Machine-learning estimates, not calculations

We ran ML-predicted r2SCAN+rVV10 on cubic C(110)/trigonal CaMg$_{2}$N$_{2}$(0001) and found that its interface separation energy is 1.26 J/m².
We ran ML-predicted r2SCAN+rVV10 on hexagonal Re(10-11)/tetragonal VNi$_{3}$(101) and found that its interface separation energy is 5.73 J/m².
We ran ML-predicted r2SCAN+rVV10 on Pt(111) on ZrC(110) (rock salt structure) (remark: this method has passed no lab check, and failed one on pairs that react) and found that its work of interfacial separation per unit area is 4.92 J/m².
When Ta(110) on CaCO3(10−14) (calcite structure) is calculated with ML-predicted r2SCAN+rVV10 (remark: this method failed a lab check: a work of adhesion's change between two substrates), the work of interfacial separation per unit area is 1 J/m².